Machine-learning estimates, not calculations

1. baddeleyite-type HfO2, hydrogen–iron defect pair (H_{i}–Fe_{Hf}): ML-predicted HSE06 hybrid DFT (remark: shallow levels aren't counted) transition level below conduction band (0/-1) 2.83 eV
2. theta-Al2O3, hafnium–calcium defect pair (Hf_{Al}–Ca_{Al}): ML-predicted HSE06 hybrid DFT binding energy (positive if they attract) (Ca_Al(-1) + Hf_Al(0) → Ca_Al–Hf_Al(-1)) 0.22 eV